According to ML-r2SCAN, without spin-orbit coupling, averaged at 300 K, over all directions, trigonal RaBi₂O₆ in P-31m has a mean hole effective mass mh* of 5 m_0. According to ML-r2SCAN meta-GGA, triclinic TiGe₄O₁₀ in P-1 has a hole mass of 1.7 m_0. At the ML-r2SCAN meta-GGA level, rhombohedral K₂LiAl₃F₁₂ in R-3m shows a hole mass of 15 m_0. At the ML-r2SCAN+rVV10 level, orthorhombic C₅H₂AgN₅ in Pna2₁ shows a hole mass of 6 m_0. According to ML-r2SCAN+rVV10, rhombohedral KCuIn₂S₄ in R3m has a hole mass of 1.4 m_0. At the ML-r2SCAN+rVV10 level, monoclinic K₂SrHfTe₄ in P2/m shows a hole mass of 0.5 m_0. According to ML-r2SCAN+rVV10, tetragonal CsCeTe₄ in P4/nbm has a hole mass of 2.2 m_0. According to ML-r2SCAN meta-GGA, triclinic Na₂Al₈VF₃₂ in P1 has a hole mass of 17 m_0. According to ML-r2SCAN+U, orthorhombic Ca₄V₃O₇(BO₃) in Amm2 has a hole mass of 6 m_0. At the ML-r2SCAN meta-GGA level, tetragonal K₂Li₂CeO₄ in P4₂/mbc shows a hole mass of 4 m_0. At the ML-r2SCAN+rVV10 level, trigonal RbAgHfCl₆ in P-31c shows a hole mass of 21 m_0. According to ML-r2SCAN meta-GGA, triclinic KAsBrF₃ in P-1 has a hole mass of 7 m_0. At the ML-HSE06 + SOC level, orthorhombic Ba₈ZnNi₃Se₁₂ in Immm shows a hole mass of 2.1 m_0. According to ML-r2SCAN meta-GGA, U(SO3)2 in P21/c has a hole mass of 12 m_0. According to ML-r2SCAN+rVV10, triclinic BaAg₂SnSe₃S in P1 has a hole mass of 0.4 m_0. At the ML-r2SCAN+rVV10 level, trigonal CsKTeCl₆ in P312 shows a hole mass of 19 m_0. At the ML-r2SCAN+rVV10 level, Na2GaAlSe4 in I-4 shows a hole mass of 0.9 m_0. According to ML-r2SCAN meta-GGA, trigonal MgZn₂SiPb₆O₁₁ in P31c has a hole mass of 2.9 m_0. At the ML-r2SCAN meta-GGA level, trigonal potassium hexafluorogermanate in P-3m1 shows a hole mass of 13 m_0. According to ML-r2SCAN meta-GGA, trigonal MgZrTl₂F₁₂ in P-3c1 has a hole mass of 9 m_0. At the ML-r2SCAN+rVV10 level, H9Ge3N in P-1 shows a hole mass of 2.0 m_0. According to ML-r2SCAN+rVV10, without spin-orbit coupling, averaged at 300 K, over all directions, CdInAsS in R3m has a mean hole effective mass mh* of 0.4 m_0. According to ML-r2SCAN meta-GGA, monoclinic Na₃Sr(HfO₃)(PO₄) in P2₁ has a hole mass of 10 m_0. According to ML-r2SCAN meta-GGA, triclinic K₃Ta₄O₁₀(BO₃) in P-1 has a hole mass of 8 m_0. According to ML-r2SCAN+rVV10, orthorhombic barium thiosilicate in Ama2 has a hole mass of 1.9 m_0. According to ML-r2SCAN+rVV10, Rb2HgSe in P-421m has a hole mass of 2.7 m_0. At the ML-r2SCAN meta-GGA level, YSeO4F in C2/m shows a hole mass of 7 m_0. According to ML-r2SCAN+rVV10, Gd2H2Br3Cl in P3m1 has a hole mass of 2.1 m_0. According to ML-r2SCAN+rVV10, monoclinic SrMnF₆ in Cm has a hole mass of 10 m_0. According to ML-r2SCAN meta-GGA, rhombohedral BiSb₃O₉ in R-3m has a hole mass of 2.7 m_0. At the ML-r2SCAN meta-GGA level, Ba16YHo7Sb8O48 in P1 shows a hole mass of 5 m_0. At the ML-r2SCAN meta-GGA level, monoclinic Sc₂GaO₄ in P2₁/c shows a hole mass of 4 m_0.